ML estimates for materials that may not exist (not simulated directly)

Within ML-GW (G₀W₀@r²SCAN), In4Ag4Te7S (space group Cmmm) is found to have an estimated E_gap of 0.51 eV.